Machine-learning estimates, not calculations

At the ML-estimated r²SCAN+rVV10 level, P63/mmc Mg(0001) on Fm-3m YB12(110) shows an ideal work of separation of 2.53 J/m². At the ML-estimated r²SCAN+rVV10 level, GdTaO₄(001) (P2/c) deposited on TiNiSn(100) (F4̄3m) shows an ideal work of separation of 1.26 J/m². According to ML-estimated r²SCAN+rVV10, Im-3m Fe(100) on Pn-3m SiC2N4(100) (remark: this method failed a lab check: work of separation) has an ideal work of separation of 1.73 J/m². According to ML-estimated r²SCAN+rVV10, Nb₂B₃(010) (Cmcm) deposited on RbI(100) (Fm3̄m) (remark: this method failed a lab check: work of separation) has an ideal work of separation of 0.54 J/m². According to ML-estimated r²SCAN+rVV10, Ir(001)/MoN(101̄0) (δ-MoN type) (remark: this method has passed no lab check, and failed one on pairs that react) has an ideal work of separation of 3.82 J/m². At the ML-estimated r²SCAN+rVV10 level, MgPd(111) (Pm3̄m) deposited on TaB₂(101̄1) (P6/mmm) shows an ideal work of separation of 2.58 J/m². According to ML-estimated r²SCAN+rVV10, InP(111)A (F4̄3m) deposited on RuAl₂(001) (Fddd) has an ideal work of separation of 1.78 J/m². At the ML-estimated r²SCAN+rVV10 level, TaB₂(0001) (P6/mmm) deposited on Rb₂SnCl₆(111) (Fm3̄m) (remark: this method failed a lab check: work of separation) shows an ideal work of separation of 1.59 J/m². According to ML-estimated r²SCAN+rVV10, Ta(110) (Im3̄m) deposited on Ti₂AlN(0001) (P6₃/mmc) has an ideal work of separation of 5.18 J/m². At the ML-estimated r²SCAN+rVV10 level, Bi₂Ru₂O₇(100) (Fd3̄m) deposited on NbSb₂(201̄) (C2/m) shows an ideal work of separation of 1.32 J/m². According to ML-estimated r²SCAN+rVV10, In(110) (I4/mmm) deposited on Zn(0001) (P6₃/mmc) has an ideal work of separation of 0.97 J/m². According to ML-estimated r²SCAN+rVV10, V₆Si₅(010) (Ibam) deposited on Pd(111) (Fm3̄m) has an ideal work of separation of 4.62 J/m². According to ML-estimated r²SCAN+rVV10, P6/mmm YCu5(11-21) on I-42m V3S(100) has an ideal work of separation of 2.97 J/m². At the ML-estimated r²SCAN+rVV10 level, ZnSnF₆(112̄0) (R3̄) deposited on Sr₄As₂O(101) (I4/mmm) shows an ideal work of separation of 1.46 J/m². At the ML-estimated r²SCAN+rVV10 level, Cr₃Si(110) (Pm3̄n) deposited on GdTaO₄(010) (P2/c) (remark: this method failed a lab check: work of separation) shows an ideal work of separation of 2.16 J/m². At the ML-estimated r²SCAN+rVV10 level, Sc₅Si₃(0001) (P6₃/mcm) deposited on Co₂MnSi(111) (Fm3̄m) shows an ideal work of separation of 3.92 J/m². At the ML-estimated r²SCAN+rVV10 level, Nb₃B₂(110) (P4/mbm) deposited on WN(0001) (P6̄m2) shows an ideal work of separation of 6.25 J/m². According to ML-estimated r²SCAN+rVV10, Fe(110) on LaAlO3(10−14) (rhombohedral perovskite structure) (remark: this method failed a lab check: a work of adhesion's change between two substrates) has an ideal work of separation of 1.5 J/m². According to ML-estimated r²SCAN+rVV10, Mo₂N(101) (I4₁/amd) deposited on LiPd(0001) (P6̄m2) has an ideal work of separation of 4.01 J/m². According to ML-estimated r²SCAN+rVV10, Sr(111)/ZrO₂(111) (baddeleyite structure) (remark: this method failed a lab check: a work of adhesion's change between two substrates) has an ideal work of separation of 0.96 J/m². At the ML-estimated r²SCAN+rVV10 level, LaMg₂(100) (Fd3̄m) deposited on GaS(0001) (P6₃/mmc) (remark: this method failed a lab check: work of separation) shows an ideal work of separation of 0.64 J/m². According to ML-estimated r²SCAN+rVV10, Pt₃Si(111̄) (C2/m) deposited on SiC₂N₄(100) (Pn3̄m) (remark: this method failed a lab check: work of separation) has an ideal work of separation of 0.8 J/m². At the ML-estimated r²SCAN+rVV10 level, Mg(0001) (P6₃/mmc) deposited on V₂MoO₈(010) (Cmm2) (remark: this method failed a lab check: work of separation) shows an ideal work of separation of 3.01 J/m². According to ML-estimated r²SCAN+rVV10, Ag₃PS₄(100) (Pmn2₁) deposited on Li₃Sb(110) (Fm3̄m) has an ideal work of separation of 1.19 J/m².